# Values estimated by a neural network for known or invented materials (not simulated directly)

1. Tl(0001) on MoC(10−11) (tungsten carbide structure): ML-r2SCAN+rVV10 (remark: this method failed a lab check) ideal work of separation 1.66 J/m2
2. Cu(001)–Sr-terminated SrHfO$_{3}$(010) interface: ML-r2SCAN+rVV10 (remark: this method failed a lab check) ideal work of separation 0.99 J/m2
3. Ca(111) on NiGe(111) (MnP structure): ML-r2SCAN+rVV10 (remark: this method failed a lab check) ideal work of separation 2.34 J/m2
4. Re(0001)–BeO(10$\bar{1}$0) interface: ML-r2SCAN+rVV10 (remark: this method failed a lab check) ideal work of separation 0.88 J/m2
5. CuZn(110)–LiF(001) interface: ML-r2SCAN+rVV10 (remark: this method failed a lab check) ideal work of separation 0.31 J/m2
6. Ta(110)–WB(112) interface: ML-r2SCAN+rVV10 (remark: this method failed a lab check) ideal work of separation 5.12 J/m2
7. Pd(111)–YSi(010) interface: ML-r2SCAN+rVV10 (remark: this method failed a lab check) ideal work of separation 3.68 J/m2
8. Zn(0001)–TiSi-terminated Ti$_{5}$Si$_{3}$(10$\bar{1}$1) interface: ML-r2SCAN+rVV10 (remark: this method failed a lab check) ideal work of separation 2.40 J/m2
9. NiAl(110)–SnO$_{2}$(101) interface: ML-r2SCAN+rVV10 (remark: this method failed a lab check) ideal work of separation 2.32 J/m2
10. Ni(001)–WSi$_{2}$(101) interface: ML-r2SCAN+rVV10 (remark: this method failed a lab check) ideal work of separation 4.51 J/m2
11. Ba(110) on BeO(10−10) (wurtzite structure): ML-r2SCAN+rVV10 (remark: this method failed a lab check) ideal work of separation 0.56 J/m2
12. Ni(001)–Ta-terminated Ta$_{2}$N(0001) interface: ML-r2SCAN+rVV10 (remark: this method failed a lab check) ideal work of separation 5.91 J/m2
13. CoAl(110) on Al2SiO5(101) (andalusite structure): ML-r2SCAN+rVV10 (remark: this method failed a lab check) ideal work of separation 0.87 J/m2
14. Pt(111)–Ta-terminated Ta$_{2}$N(10$\bar{1}$1) interface: ML-r2SCAN+rVV10 (remark: this method failed a lab check) ideal work of separation 5.73 J/m2
15. AgMg(110)–TiO2-terminated BaTiO$_{3}$(001) interface: ML-r2SCAN+rVV10 (remark: this method failed a lab check) ideal work of separation 1.48 J/m2
16. Ru(0001)–MoSi-terminated Mo$_{3}$Si(001) interface: ML-r2SCAN+rVV10 (remark: this method failed a lab check) ideal work of separation 4.69 J/m2